| crystal | space group | system | functional | energy to exchange two nearby atoms [eV] |
|---|---|---|---|---|
| MgSn5Ge4Pt4 | I4/mcm | interchange of one Pt atom and one Sn atom, charge: 0 | ML-DFT (r2SCAN) | 1.57 |